# Estimates from a network trained on simulations for known or invented materials

We ran ML-r2SCAN+rVV10 on non-crystalline As56Te23Sb14Sn7 (remark: a learned potential made the glass) and found that its mass density ρm is 5.53 g/cm3.